# A fitted model's guesses for known or invented materials (not calculations)

ML-r2SCAN+rVV10 with HSE06 band edges predicts that As on P's site in CsBaP [P4/nmm] (in the growth that favours it most) (remark: further charges may be stable) has a defect formation enthalpy with the Fermi energy at midgap of 0.13 eV.

ML-r2SCAN+rVV10 with HSE06 band edges gives a Se-site vacancy in Tl3Y2AcSe6 [C2/m] (at the chemical potential limit most favorable to the defect) (remark: further charges may be stable) a defect formation enthalpy with the Fermi energy at midgap of 2.79 eV.

ML-r2SCAN with HSE06 band edges gives a S self-interstitial in As3Ga5S12 [Cmce] (at the chemical potential limit most favorable to the defect) (remark: further charges may be stable) a defect formation enthalpy with the Fermi energy at midgap of 0.99 eV.

ML-r2SCAN with HSE06 band edges predicts that a P-site vacancy in γ-manganese tetraphosphide (at the chemical potential limit most favorable to the defect) (remark: further charges may be stable) has a defect formation enthalpy with the Fermi energy at midgap of 2.59 eV.

ML-r2SCAN with HSE06 band edges gives a S-site vacancy in ErSF [P4/nmm] (at the chemical potential limit most favorable to the defect) (remark: further charges may be stable) a defect formation enthalpy with the Fermi energy at midgap of -0.73 eV.

ML-r2SCAN with HSE06 band edges predicts that a Hf self-interstitial in Hf2N2Se [Immm] (at the chemical potential limit most favorable to the defect) (remark: further charges may be stable) has a defect formation enthalpy with the Fermi energy at midgap of 1.92 eV.

ML-r2SCAN+rVV10 with HSE06 band edges predicts that I on the Pb site in Po8Ge3Pb9I8 [Cmmm] (at the chemical potential limit most favorable to the defect) (remark: further charges may be stable) has a defect formation enthalpy with the Fermi energy at midgap of 1.18 eV.

ML-r2SCAN with HSE06 band edges gives Zr on the Sc site in Ba3Sc2O6 [I4/mmm] (at the chemical potential limit most favorable to the defect) (remark: further charges may be stable) a defect formation enthalpy with the Fermi energy at midgap of -1.34 eV.

ML-r2SCAN+rVV10 with HSE06 band edges predicts that N on the Se site in ordered ZnTe0.25Se0.75 [R3m] (at the chemical potential limit most favorable to the defect) (remark: further charges may be stable) has a defect formation enthalpy with the Fermi energy at midgap of 1.41 eV.

ML-r2SCAN+rVV10 with HSE06 band edges predicts that Rb on the Ba site in Ba2ZnSb2 [Ibam] (at the chemical potential limit most favorable to the defect) (remark: further charges may be stable) has a defect formation enthalpy with the Fermi energy at midgap of 0.18 eV.

ML-r2SCAN+rVV10 with HSE06 band edges gives Si on the Se site in indium monoselenide [C2/m] (at the chemical potential limit most favorable to the defect) (remark: further charges may be stable) a defect formation enthalpy with the Fermi energy at midgap of 2.11 eV.

ML-r2SCAN with HSE06 band edges predicts that Sb on the Se site in HgBeSe2 [I-42d] (at the chemical potential limit most favorable to the defect) (remark: further charges may be stable) has a defect formation enthalpy with the Fermi energy at midgap of 1.39 eV.

ML-r2SCAN with HSE06 band edges predicts that a Pd-site vacancy in Ba2PdS2O6 [P21/c] (at the chemical potential limit most favorable to the defect) (remark: further charges may be stable) has a defect formation enthalpy with the Fermi energy at midgap of 1.33 eV.

ML-r2SCAN+rVV10 with HSE06 band edges gives S on the Se site in ordered Sn0.75Ge0.25Se [Pm] (at the chemical potential limit most favorable to the defect) (remark: further charges may be stable) a defect formation enthalpy with the Fermi energy at midgap of 0.09 eV.

ML-r2SCAN with HSE06 band edges gives Mn on the Mg site in Mg3InN3 [Pmm2] (at the chemical potential limit most favorable to the defect) (remark: further charges may be stable) a defect formation enthalpy with the Fermi energy at midgap of -0.15 eV.

ML-r2SCAN with HSE06 band edges gives a S-site vacancy in copper indium sulfide [P-4m2] (at the chemical potential limit most favorable to the defect) (remark: further charges may be stable) a defect formation enthalpy with the Fermi energy at midgap of 1.19 eV.

ML-r2SCAN with HSE06 band edges predicts that Pm on the Ag site in AgMg2InS4 [I-42m] (at the chemical potential limit most favorable to the defect) (remark: further charges may be stable) has a defect formation enthalpy with the Fermi energy at midgap of 2.00 eV.

ML-r2SCAN with HSE06 band edges predicts that F on O's site in Al2SiO5 [P-1] (in the growth that favours it most) (remark: further charges may be stable) has a defect formation enthalpy with the Fermi energy at midgap of 0.70 eV.

an ML model of the study of a defect (r2SCAN, against HSE06's band edges) predicts that interstitial As in Cu6Zn3Sn3Se4S8 [Cm] (remark: further charges may be stable) has a formation energy of the defect with the Fermi level at mid-gap, under growth conditions that favour it of 2.93 eV.

ML-r2SCAN+rVV10 with HSE06 band edges predicts that Dy on the Cu site in Cu2ZnSiTe4 [I-42m] (at the chemical potential limit most favorable to the defect) (remark: further charges may be stable) has a defect formation enthalpy with the Fermi energy at midgap of 3.06 eV.

ML-r2SCAN with HSE06 band edges predicts that N on Se's site in Cu2ZnSiSe4 [Pmn21] (in the growth that favours it most) (remark: further charges may be stable) has a defect formation enthalpy with the Fermi energy at midgap of 2.26 eV.

ML-r2SCAN with HSE06 band edges gives Br on the Se site in RuPSe [P21/c] (at the chemical potential limit most favorable to the defect) (remark: further charges may be stable) a defect formation enthalpy with the Fermi energy at midgap of 1.89 eV.

ML-r2SCAN with HSE06 band edges predicts that interstitial Cu in NaZnP [P4/nmm] (at the chemical potential limit most favorable to the defect) (remark: further charges may be stable) has a defect formation enthalpy with the Fermi energy at midgap of 1.68 eV.

ML-r2SCAN with HSE06 band edges gives Sn on Ga's site in Ga3AlP4 [P-43m] (in the growth that favours it most) (remark: further charges may be stable) a defect formation enthalpy with the Fermi energy at midgap of 0.29 eV.

an ML model of the study of a defect (r2SCAN+rVV10, against HSE06's band edges) predicts that interstitial Li in Ag2HgSiSe3S [Cm] (remark: further charges may be stable) has a formation energy of the defect with the Fermi level at mid-gap, under growth conditions that favour it of 0.54 eV.

ML-r2SCAN with HSE06 band edges predicts that Ge on Li's site in LiGeInO4 [I-4] (in the growth that favours it most) (remark: further charges may be stable) has a defect formation enthalpy with the Fermi energy at midgap of -0.09 eV.

ML-r2SCAN with HSE06 band edges predicts that Y on the Ho site in NaHoS2 [R-3m] (at the chemical potential limit most favorable to the defect) (remark: further charges may be stable) has a defect formation enthalpy with the Fermi energy at midgap of -0.11 eV.

ML-r2SCAN with HSE06 band edges gives Dy on the Sn site in dysprosium stannate [I-42d] (at the chemical potential limit most favorable to the defect) (remark: further charges may be stable) a defect formation enthalpy with the Fermi energy at midgap of 1.24 eV.

an ML model of the study of a defect (r2SCAN, against HSE06's band edges) predicts that vanadium on the Be site in MgBe2S3 [Cc] (remark: further charges may be stable) has a formation energy of the defect with the Fermi level at mid-gap, under growth conditions that favour it of 1.18 eV.

ML-r2SCAN+rVV10 with HSE06 band edges predicts that a Bi self-interstitial in Bi2Sn2S5 [P-3m1] (at the chemical potential limit most favorable to the defect) (remark: further charges may be stable) has a defect formation enthalpy with the Fermi energy at midgap of 0.43 eV.

ML-r2SCAN+rVV10 with HSE06 band edges gives a Sc self-interstitial in SrSc2Se4 [Cccm] (at the chemical potential limit most favorable to the defect) (remark: further charges may be stable) a defect formation enthalpy with the Fermi energy at midgap of -0.06 eV.

ML-r2SCAN with HSE06 band edges gives a Sr self-interstitial in SrAu2O4 [I41/a] (at the chemical potential limit most favorable to the defect) (remark: further charges may be stable) a defect formation enthalpy with the Fermi energy at midgap of 5.02 eV.